| crystal | symmetry | case | method | remark | result |
|---|---|---|---|---|---|
| zinc fluoride | No. 136 | O replacing F | ML-DFT-HSE06 | further charges may be stable | (-/0) charge transition level above the VBM 3.2 eV |
| film of Pr2O2S(0001) (P-3m1) on MnTiO3(0001) (R-3) | - | - | ML-r²SCAN+rVV10 with HSE06 band edges | 4f levels left out | valence-band offset (Pr2O2S minus MnTiO3) -0.1 eV |
| Mg2 Te3 Zn1 | No. 36 | (010) surface | ML-DFT-r2SCAN | - | ionisation energy 6.0 eV |
| Ag1 Cu4 Sr1 | No. 65 | - | ML-DFT-r2SCAN | - | plasma energy ħω_p 6.0 eV |
| In0.6875Ga0.3125P/In0.8125Ga0.1875As on InP(110) | - | - | ML-HSE06+SOC | this method failed a lab check | conduction-band offset (In0.8125Ga0.1875As minus In0.6875Ga0.3125P) -0.3 eV |
| sulvanite-type copper vanadium selenide | - | N replacing Se, at the chemical potential limit most favorable to the defect | ML-r²SCAN with HSE06 band edges | further charges may be stable | defect formation enthalpy with the Fermi energy at midgap 2.0 eV |
| Ba2 In4 Pd5 Sn15 Sr6 | No. 156 | - | ML-DFT-r2SCAN | - | shear modulus G 25 GPa |
| PtAs2(110) (Pa-3) on Mg4V2O9(0001) (P-3c1) | - | - | ML-r²SCAN+rVV10 | this method failed a lab check | ideal work of separation (W_sep) 0.6 J m⁻² |
| Mo1 Sc2 Si2 | No. 127 | (201) surface | ML-DFT-r2SCAN | - | γ_surf 1.8 J m⁻² |
| amorphous Ge35Se54Te11 | - | - | ML-r²SCAN+D3 | a learned potential made the glass | energy of formation per atom -0.1 eV atom⁻¹ |
| Zr27In13Sb60 glass (at.%) | - | - | ML-r²SCAN+rVV10 | a learned potential made the glass | density 6.6 g/cc |
| As9 Nb2 Sc7 | No. 225 | - | ML-DFT-r2SCAN | - | estimated band gap 0.0 eV |
| ZrTiV2Po8 | P6/mmm | (11-20) surface | ML-RPBE | - | H adsorption energy (RPBE) 0.0 eV |
| lutetium niobate | No. 15 | - | ML-DFT-r2SCAN | - | ion-clamped dielectric constant 4.6 |
| B3 silver bromide | - | - | ML-r²SCAN+rVV10 | - | shear modulus G 3.6 GPa |
| amorphous Zr61Zn39 oxide | - | - | ML-r²SCAN+rVV10 | a learned potential made the glass | ΔE_form -3.0 eV atom⁻¹ |
| amorphous Ge23Se77 | - | - | ML-DFT-r2SCAN | a learned potential made the glass | static relative permittivity 8 |
| Ca2Hf7O16 | R-3 | Al on Hf's site, in the growth that favours it most | ML-r²SCAN with HSE06 band edges | further charges may be stable | defect formation enthalpy with the Fermi energy at midgap 0.4 eV |
| Al3 Zn1 | No. 225 | (110) surface | ML-DFT-r2SCAN | - | work function 4.2 eV |
| C1 N1 Ti1 Zr1 | No. 160 | (10-14) surface | an ML model of the study of adsorption in HSE06+D4 (starting from r²SCAN's structures) | - | ΔE_ads(OH) at the HSE06-D4 level -0.6 eV |
| FePd4Rb3 | P4/mmm | - | ML-DFT-r2SCAN | - | shear modulus G 13 GPa |
| BaMoO4 | I41/a | Ti on O's site | ML-DFT-HSE06 | further charges may be stable | (0/+) charge transition level above the VBM 4.2 eV |
| Ga4 Nb3 O16 Ta1 | No. 15 | for T = 300 K | ML-DFT-r2SCAN | - | isotopically pure lattice thermal conductivity 6 W m⁻¹ K⁻¹ |
| Ag2 Cd1 Ge1 Se4 | No. 121 | Al replacing Ge | ML-r²SCAN+rVV10 with HSE06 band edges | further charges may be stable | (-/0) charge transition level above the VBM 0.1 eV |